Calculated results with some random noise added

| compound | symmetry | case | functional | binding energy (positive if they attract) (C_O(-2) + H_i(-1) → C_O–H_i(-3)) [eV] |
|---|---|---|---|---|
| HfZrO4 | Pc | C_O-H_i complex, an ordered alloy | approximate HSE06 | -0.05 |